A fitted model's guesses (not simulated directly):

| Formula | Symmetry | Functional | R(633 nm) [%] |
|---|---|---|---|
| Sr2Si3P8Ir9Pt | P2/m | ML-r²SCAN | 44.0 |
| La16Sn4Sb3Pb4Au3 | Pm | ML-r²SCAN+rVV10 | 44.6 |
| YRu2PtSi | Imm2 | ML-r²SCAN | 56.6 |
| Sn4Y9S10 | P-1 | ML-r²SCAN | 32.8 |
| Al6ScMo5 | Immm | ML-r²SCAN | 55.3 |
| GaTiZn | C2/m | ML-r²SCAN | 51.2 |
| Pd5Au3 | Cmmm | ML-r²SCAN | 65.0 |
| SnHg7 | P-6m2 | ML-r²SCAN | 70.8 |
| Ca5Si7 | P-62m | ML-r²SCAN | 35.3 |
| Sn2Cu2LaBa | P-3m1 | ML-r²SCAN+rVV10 | 46.7 |
| Pt2Ti2SeS | P2_13 | ML-r²SCAN | 47.3 |
| IrSn2InSc7Zr | Cmcm | ML-r²SCAN | 51.3 |
| RuNi7Cu7TaCa | P-3m1 | ML-r²SCAN | 62.5 |
| W2Ga3Al4 | C2/m | ML-r²SCAN | 48.8 |
| Sr2NiPtAl4 | Amm2 | ML-r²SCAN | 52.5 |
| Ti2Zn17 | P63/mmc | ML-r²SCAN | 55.6 |
| SnZnPdRu | I-4m2 | ML-r²SCAN | 50.0 |
| GdU | Pm-3m | ML-r²SCAN | 56.6 |
| Au8Li2Hf | C2/m | ML-r²SCAN | 63.1 |
| In2SrGeSi | P3m1 | ML-r²SCAN | 49.4 |
| Pd2Ca2Sr | P4/mbm | ML-r²SCAN | 56.5 |
| IrMnHf2 | Fm-3m | ML-r²SCAN | 51.0 |
| Ir15Ni5Mn4 | Pm | ML-r²SCAN | 69.7 |
| PtNi16Zn3Ta4 | P-3m1 | ML-r²SCAN | 60.9 |
| AgPd6Ba2B | R-3m | ML-r²SCAN | 53.0 |
| AlRh2Nd2 | Cmce | ML-r²SCAN | 52.1 |
| GaAl4Ni5 | P4/mmm | ML-r²SCAN | 35.0 |
| AuPdLaGe2 | P2_1/m | ML-r²SCAN | 49.1 |
| YAu4Sb | F-43m | ML-r²SCAN | 60.9 |
| P4PtIr | P4/mmm | ML-r²SCAN | 40.0 |
| SbIr3 | Imm2 | ML-r²SCAN | 60.0 |
| W7Mn2Pt3 | P4/mmm | ML-r²SCAN | 61.9 |